Estimated by a model fitted to DFT

With ML-predicted r²SCAN+rVV10, we obtain for I4/mmm Ca4As2O(101)/F-43m BP(110) a work of separation of 0.99 J/m².

Calculations on Pm-3m ScAl3(111)/P4/mbm Nb3Si2(100) with ML-predicted r²SCAN+rVV10 yield a work of separation of 3.08 J/m².

Calculations on Pnma NiGe(001)/F-43m CdS(110) with ML-predicted r²SCAN+rVV10 (remark: this method failed a lab check: work of separation) yield a work of separation of 0.95 J/m².

With ML-predicted r²SCAN+rVV10, we obtain for Pnnm Zr2Se(100) on Im-3m Na(110) a work of separation of 0.91 J/m².

Calculations on Fm-3m Al(111)/Pm-3m YPd3(100) with ML-predicted r²SCAN+rVV10 yield a work of separation of 3.96 J/m².

Calculations on F-43m CdSe(111)A on R-3m B(10-11) with ML-predicted r²SCAN+rVV10 yield a work of separation of 1.58 J/m².

With ML-predicted r²SCAN+rVV10, we obtain for Hf(0001)/YSi(010) (remark: this method has passed no lab check, and failed one on pairs that react) a work of separation of 2.34 J/m².

Calculations on P-6m2 TaN(10-10)/I4/mmm Pr2O2Te(101) with ML-predicted r²SCAN+rVV10 (remark: this method failed a lab check: work of separation) yield a work of separation of 0.89 J/m².